# Output of a DFT surrogate for known or invented materials

Crystal; Method; Result
CuScO2(11-22) (P63/mmc) on a CaSnO3(0001) (R-3) substrate; ML-r2SCAN+rVV10 with HSE06 band edges; valence band offset Ev(CuScO2) − Ev(CaSnO3) 2.97 eV
CaI2(0001) (P-3m1) on a NaLaO2(0001) (R-3m) substrate; ML-r2SCAN+rVV10 with HSE06 band edges; valence band offset Ev(CaI2) − Ev(NaLaO2) -2.56 eV
CuSbS2(001) (Pnma) on a HfZrO4(001) (P21) [ferroelectric hafnia (100)] substrate; ML-r2SCAN+rVV10 with HSE06 band edges; valence band offset Ev(CuSbS2) − Ev(HfZrO4) 2.85 eV
SiC2N4(110) (Pn-3m) on a Cu3TaS4(110) (P-43m) substrate; ML-r2SCAN+rVV10 with HSE06 band edges; valence band offset Ev(SiC2N4) − Ev(Cu3TaS4) -1.67 eV